Surrogate-model predictions

According to ML-estimated r²SCAN+rVV10, Mg(0001) on TaN(10−10) (tungsten carbide structure) (remark: this method has passed no lab check, and failed one on pairs that react) has an ideal work of separation (W_sep) of 1.89 J/m^2.

According to ML-estimated r²SCAN+rVV10, P63/mmc Be(0001) on Pm-3m ScPd3(110) has a separation work of 3.76 J/m^2.

According to ML-estimated r²SCAN+rVV10, Pm-3m NdB6(111) on R-3 La4Ti3O12(0001) (remark: this method failed a lab check: work of separation) has a separation work of 1.48 J/m^2.

According to ML-estimated r²SCAN+rVV10, P21/c Pt5Se4(001) on Pm-3m ZrRu(100) has a separation work of 3.38 J/m^2.

At the ML-estimated r²SCAN+rVV10 level, a film of tetragonal Mo2N(001) on half-Heusler ZrCoBi(100) (remark: this method failed a lab check: work of separation) shows a separation work of 3.05 J/m^2.

According to ML-estimated r²SCAN+rVV10, Ir(001) on SnO(001) (litharge structure) (remark: this method failed a lab check: a work of adhesion's change between two substrates) has an ideal work of separation (W_sep) of 2.39 J/m^2.

According to ML-estimated r²SCAN+rVV10, P6/mmm YCu5(0001) on Pnnm FeAs2(101) (remark: this method failed a lab check: work of separation) has a separation work of 2.8 J/m^2.

According to ML-estimated r²SCAN+rVV10, a film of cubic RbHgF3(100) on tetragonal SnF4(001) has a separation work of 0.23 J/m^2.

At the ML-estimated r²SCAN+rVV10 level, a film of rhombohedral NaTmS2(10-14) on orthorhombic perovskite BaTiO3(010) shows a separation work of 0.83 J/m^2.

According to ML-estimated r²SCAN+rVV10, a film of orthorhombic OsAs2(010) on orthorhombic LaGaO3(100) has a separation work of 1.45 J/m^2.

According to ML-estimated r²SCAN+rVV10, the interface between Na(110) and corundum-structured In2O3(0001) (remark: this method failed a lab check: a work of adhesion's change between two substrates) has an ideal work of separation (W_sep) of 1.67 J/m^2.

At the ML-estimated r²SCAN+rVV10 level, a film of Cu3Au-type VIr3(100) on tetragonal ZrS(001) shows a separation work of 2.69 J/m^2.